Cu1 La1 Mg1 Zn2 [Imm2, no. 44] | ML-r2SCAN | volume-normalised absorption cross-section of a small spherical particle in water over 700–1350 nm 4.50 μm²/μm³
As1 Sc2 [P6₃mc, no. 186] | ML-r2SCAN | Im ε_inter at ħω = 1 eV 24.7